Predictions of a model fitted to DFT for known or invented materials (not first-principles results)

With ML-r²SCAN+rVV10, we obtain for amorphous Al–Hf–Si–O (15.1 at.% Al, 14.7 at.% Hf, 6.1 at.% Si and 64.2 at.% O) (remark: a learned potential made the glass) a formation energy of -3.38 eV/atom.

Calculations on amorphous As47Zr28Se25 with ML-r²SCAN+rVV10 (remark: a learned potential made the glass) yield a formation energy of -0.75 eV/atom.

Calculations on amorphous NbNTeH (atomic ratio Nb:N:Te:H = 64:8:7:21, ρ = 2.224 g/cm³) with ML-r²SCAN+rVV10 (remark: a learned potential made the glass) yield a formation energy of -0.18 eV/atom.

With ML-r²SCAN+rVV10, we obtain for amorphous Si–Ti–B–O (23.5 at.% Si, 6.5 at.% Ti, 4.1 at.% B and 66 at.% O) (remark: a learned potential made the glass) a formation energy of -2.97 eV/atom.

With ML-r²SCAN+rVV10, we obtain for amorphous Si–Al–B–O (29.6 at.% Si, 2.4 at.% Al, 2 at.% B and 65.9 at.% O) (remark: a learned potential made the glass) a formation energy of -2.96 eV/atom.

Calculations on amorphous CoCN (atomic ratio Co:C:N = 65:28:7, ρ = 2.439 g/cm³) with ML-r²SCAN+rVV10 (remark: a learned potential made the glass) yield a formation energy of 0.39 eV/atom.

With ML-r²SCAN+rVV10, we obtain for amorphous Si–Zr–Al–O (27.9 at.% Si, 4.4 at.% Zr, 1.3 at.% Al and 66.4 at.% O) (remark: a learned potential made the glass) a formation energy of -3.05 eV/atom.

With ML-r²SCAN+rVV10, we obtain for amorphous Zn–Mg–In–O (43 at.% Zn, 4 at.% Mg, 2.5 at.% In and 50.6 at.% O) (remark: a learned potential made the glass) a formation energy of -1.64 eV/atom.

Calculations on amorphous GeSiSe (atomic ratio Ge:Si:Se = 40:29:31) with ML-r²SCAN+rVV10 (remark: a learned potential made the glass) yield a formation energy of -0.02 eV/atom.

Calculations on amorphous Si–La–O–N (29.8 at.% Si, 7.4 at.% La, 47.1 at.% O and 15.7 at.% N) with ML-r²SCAN+rVV10 (remark: a learned potential made the glass) yield a formation energy of -2.61 eV/atom.

Calculations on amorphous BiFeB (atomic ratio Bi:Fe:B = 10:7:83) with ML-r2SCAN (remark: a learned potential made the glass) yield a formation energy of 0.15 eV/atom.

Calculations on amorphous Ta–Ba–O–N (30.4 at.% Ta, 7.1 at.% Ba, 21.2 at.% O and 41.2 at.% N) with ML-r²SCAN+rVV10 (remark: a learned potential made the glass) yield a formation energy of -1.94 eV/atom.

With ML-r²SCAN+rVV10, we obtain for amorphous Hf–Si–Lu–O (21.9 at.% Hf, 9.4 at.% Si, 2.4 at.% Lu and 66.3 at.% O) (remark: a learned potential made the glass) a formation energy of -3.50 eV/atom.

Calculations on amorphous In–Si–Zn–O (19.3 at.% In, 14.7 at.% Si, 3.8 at.% Zn and 62.2 at.% O) with ML-r²SCAN+rVV10 (remark: a learned potential made the glass) yield a formation energy of -2.27 eV/atom.

With ML-r²SCAN+rVV10, we obtain for amorphous Hf–Sc–Pb–O (21.8 at.% Hf, 11.3 at.% Sc, 3.3 at.% Pb and 63.7 at.% O) (remark: a learned potential made the glass) a formation energy of -3.59 eV/atom.

With ML-r²SCAN+rVV10, we obtain for amorphous B–Ba–O (34.4 at.% B, 7 at.% Ba and 58.6 at.% O) (remark: a learned potential made the glass) a formation energy of -2.72 eV/atom.

With ML-r²SCAN+rVV10, we obtain for amorphous Si–Zr–B–O–N (23.7 at.% Si, 11.7 at.% Zr, 2.3 at.% B, 38.7 at.% O and 23.7 at.% N) (remark: a learned potential made the glass) a formation energy of -2.34 eV/atom.

Calculations on amorphous Ge–Zr–O (18.3 at.% Ge, 15 at.% Zr and 66.7 at.% O) with ML-r²SCAN+rVV10 (remark: a learned potential made the glass) yield a formation energy of -2.58 eV/atom.

Calculations on amorphous Mg–Te–Bi–O (21.4 at.% Mg, 15.6 at.% Te, 4.1 at.% Bi and 58.8 at.% O) with ML-r²SCAN+rVV10 (remark: a learned potential made the glass) yield a formation energy of -1.97 eV/atom.

Calculations on amorphous Si–Zr–La–O–N (27 at.% Si, 5.3 at.% Zr, 3.2 at.% La, 54.1 at.% O and 10.3 at.% N) with ML-r²SCAN+rVV10 (remark: a learned potential made the glass) yield a formation energy of -2.78 eV/atom.

With ML-r²SCAN+rVV10, we obtain for amorphous Y–Zr–O (28.1 at.% Y, 9.9 at.% Zr and 62 at.% O) (remark: a learned potential made the glass) a formation energy of -3.77 eV/atom.

With ML-r²SCAN+rVV10, we obtain for amorphous Si–Y–Te–O (23.8 at.% Si, 7.3 at.% Y, 3.5 at.% Te and 65.5 at.% O) (remark: a learned potential made the glass) a formation energy of -2.95 eV/atom.

With ML-r²SCAN+rVV10, we obtain for amorphous Si–W–O–N (37.5 at.% Si, 2 at.% W, 20 at.% O and 40.6 at.% N) (remark: a learned potential made the glass) a formation energy of -1.57 eV/atom.

With ML-r²SCAN+rVV10, we obtain for amorphous Si50Y32La18 oxide (remark: a learned potential made the glass) a formation energy of -3.44 eV/atom.